Values estimated by a neural network for materials that may not exist (not calculations)

ML-r²SCAN with HSE06 band edges predicts that CdTe(001) covered by MoPt2Si3 (remark: this method failed a lab check) has an n-type Schottky barrier of 0.47 eV.

ML-r²SCAN with HSE06 band edges gives 6H-SiC(0001) covered by Ti2N (remark: this method failed a lab check) an n-type Schottky barrier of 1.07 eV.

ML-r²SCAN with HSE06 band edges predicts that AuGa on InAlAs2(001) (remark: this method failed a lab check) has an n-type Schottky barrier of 0.68 eV.

ML-r²SCAN with HSE06 band edges predicts that RhSn2 on AlN(000-1) (remark: this method failed a lab check) has an n-type Schottky barrier of 3.27 eV.

ML-r²SCAN with HSE06 band edges gives AuCu3 on N-terminated diamond(001) (remark: this method failed a lab check) an n-type Schottky barrier of 3.30 eV.

ML-r²SCAN with HSE06 band edges predicts that ZnO(000-1) covered by Ni2B (remark: this method failed a lab check) has an n-type Schottky barrier of -0.09 eV.

ML-r²SCAN with HSE06 band edges gives InGaP2(001) covered by YIr (remark: this method failed a lab check) an n-type Schottky barrier of 0.54 eV.

ML-r²SCAN with HSE06 band edges gives VB on β-Ga2O3(001) (remark: this method failed a lab check) an n-type Schottky barrier of 0.09 eV.

ML-r²SCAN with HSE06 band edges predicts that Pt5Ga3 on GaN(10-10) (remark: this method failed a lab check) has an n-type Schottky barrier of 1.14 eV.

ML-r²SCAN with HSE06 band edges gives Ge(100) covered by BaSi (remark: this method failed a lab check) an n-type Schottky barrier of 0.47 eV.

ML-r²SCAN with HSE06 band edges predicts that InGaP2(001) covered by TaB (remark: this method failed a lab check) has an n-type Schottky barrier of 0.84 eV.

ML-r²SCAN with HSE06 band edges gives diamond(100) covered by NbNi3 (remark: this method failed a lab check) an n-type Schottky barrier of 4.32 eV.

ML-r²SCAN with HSE06 band edges predicts that β-Ga2O3(-201) covered by YAu (remark: this method failed a lab check) has an n-type Schottky barrier of -0.27 eV.

ML-r²SCAN with HSE06 band edges predicts that GaN(0001) covered by Er2Pt (remark: this method failed a lab check; 4f levels left out) has an n-type Schottky barrier of 0.88 eV.

ML-r²SCAN with HSE06 band edges predicts that ZnSe(001) covered by W5Si3 (remark: this method failed a lab check) has an n-type Schottky barrier of 1.18 eV.

ML-r²SCAN with HSE06 band edges gives HfNi2Si2 on ZnO(000-1) (remark: this method failed a lab check) an n-type Schottky barrier of -0.16 eV.